Surrogate-model predictions

ML-estimated HSE06 predicts that interstitial Fe immediately neighbouring H at an interstitial site in monoclinic HfO2 has a binding energy of the complex formed via Fe_i(-1) + H_i(-1) → Fe_i–H_i(-2) of 0.15 eV. ML-predicted HSE06 gives the Cl_i-F_i pair in Si-I a binding energy for E_F pinned at the conduction band's bottom of 1.26 eV. ML-r2SCAN predicts that F on interstitial sites carrying total charge +1 in SiO2 (P3221) (α-quartz) has a kinetic barrier to long-range diffusion of 1.1 eV. ML-estimated HSE06 predicts that La on Ge's site next to interstitial K in alpha-quartz GeO2 (remark: shallow levels aren't counted) has a distance of the 0/-2 level below the conduction band of 0.01 eV. ML-estimated HSE06 predicts that substitutional Zr on the Al site paired with As occupying one O site at nearest-neighbour distance in α-Al2O3 has an energy gain upon As_O(+3) + Zr_Al(+1) → As_O–Zr_Al(+4) of -0.69 eV. ML-predicted HSE06 gives a complex of Be on the Si site and a Cd_Si substitution in 4H-SiC (remark: shallow levels aren't counted) a transition level for 0/-1 relative to the VBM of 0.61 eV. ML-estimated HSE06 gives a complex of bromine on the oxygen site and an extra, interstitial iron atom in hexagonal La2O3 an energy released by the reaction Br_O(+1) + Fe_i(+3) → Br_O–Fe_i(+4) of -0.18 eV. surrogate r2SCAN gives the +2 state of Cu(i) in GaP (F-43m) (zinc-blende) a migration enthalpy of 0.57 eV. ML-estimated r2SCAN gives interstitial Mn atoms carrying total charge 0 in ZrO2 (P21/c) (monoclinic) a kinetic barrier to long-range diffusion of 2.48 eV. ML-r2SCAN gives Ga migration by the interstitial mechanism in MoS2 (P63/mmc) (bulk 2H, charge +3) a migration barrier of 1.13 eV. ML-estimated HSE06 predicts that C on N's site next to interstitial Ni in wurtzite GaN (P63mc) has an energy lowering upon pairing, C_N(-1) + Ni_i(0) → C_N–Ni_i(-1) of 0.38 eV. estimated HSE06 predicts that a complex of Zr on the O site and interstitial Fe in HfZrO4 (Pc) (an ordered alloy) has a E_B (neutral) of 1.17 eV. ML-HSE06 gives Se on N's site next to interstitial Na in wurtzite AlN (remark: shallow levels aren't counted) a transition level above valence band (+2/+1) of 4.61 eV. surrogate HSE06 predicts that the Cr_i defect next to substitutional P on the O site in cuprite Cu2O has a binding energy (positive if they attract) (Fermi level at the valence band's top) of 0.85 eV. ML-estimated HSE06 predicts that the S interstitial in charge state +2 in GaSb (F-43m) (zinc-blende) has a migration barrier of 1.06 eV. ML-HSE06 gives substitutional Mg on the Zn sublattice paired with an O atom at an interstitial site in zinc-blende ZnS a neutral-state association energy of 0.38 eV. estimated HSE06 gives Te on As's site next to interstitial F in cubic GaAs a binding energy (positive if they attract) (between neutral defects) of 1.69 eV. surrogate HSE06 gives Nb on Ga's site next to interstitial Ga in β-Ga2O3 (remark: shallow levels aren't counted) a transition level above valence band (+3/+1) of 3.6 eV. ML-predicted HSE06 predicts that Al on the Si site next to Mn replacing a Si atom in orthorhombic Si2N2O has a binding energy (positive if they attract) (Al_Si(0) + Mn_Si(+1) → Al_Si–Mn_Si(+1)) of 0.38 eV. ML-estimated HSE06 gives interstitial Li adjacent to Fe at an interstitial site in diamond-cubic Ge (remark: shallow levels aren't counted) a thermodynamic charge transition level (+2/+1) from the valence band of 0.18 eV. surrogate HSE06 gives the Co_i-F_i pair in fluorite CeO2 (remark: shallow levels aren't counted) a (+3/+2) level measured from the valence band maximum of 0.72 eV. ML-estimated r2SCAN predicts that mobile interstitial H with charge -1 in TiO2 (anatase) has a hopping barrier for long-range diffusion of 0.72 eV. ML-estimated HSE06 gives the Ga_O-V_O pair in zircon-type HfSiO4 (remark: shallow levels aren't counted) a ε(0/-1) above the valence band maximum of 4.03 eV. ML-HSE06 gives Re on Ga's site next to Sn on In's site in InGaZnO4 (P2/m) (an ordered alloy) a binding energy (positive if they attract) (between neutral defects) of -0.03 eV. ML-HSE06 gives the C_i-Cu_i complex in antiferrodistortive SrTiO3 a complex binding energy, C_i(+1) + Cu_i(+1) → C_i–Cu_i(+2) of 0.26 eV. surrogate HSE06 gives the 1NN complex of an interstitial F atom with Y on the Ge sublattice in zinc-blende SiGe (an ordered alloy) (remark: shallow levels aren't counted) a +2/0 thermodynamic level below the CBM of 1.02 eV. ML-predicted HSE06 predicts that a complex of zirconium in place of one silicon atom and an oxygen atom at an interstitial site in β-Si3N4 (remark: shallow levels aren't counted) has a thermodynamic charge transition level (0/-2) from the valence band of 2.33 eV. ML-r2SCAN gives C in interstitial configuration, q = +4 in zinc-blende CdTe an activation energy for migration of 1.26 eV. ML-predicted HSE06 predicts that H at an interstitial site and substitutional Cu on the In site side by side in cubic In2O3 has a binding energy (positive if they attract) (Cu_In(-1) + H_i(+1) → Cu_In–H_i(0)) of 1.02 eV. surrogate HSE06 predicts that interstitial Nb, q = +3 in BAs (F-43m) (zinc-blende) has a migration barrier of 2.26 eV. ML-estimated HSE06 predicts that the interstitial N atom in the 0 charge state in ZnO (P63mc) (wurtzite) has a migration barrier of 1.45 eV. ML-predicted HSE06 predicts that Ge on Be's site next to Hf on Be's site in wurtzite BeO (P63mc) has a binding energy of the complex formed via Ge_Be(0) + Hf_Be(+1) → Ge_Be–Hf_Be(+1) of 1 eV.